Surrogate-model predictions (not calculations)

compound  functional  remark  refractive index n at λ = 633 nm
amorphous Ti23.1Nb6.7Pb3.7O66.6  ML-r²SCAN with HSE06's shift  a learned potential made the glass; this method failed a lab check  2.383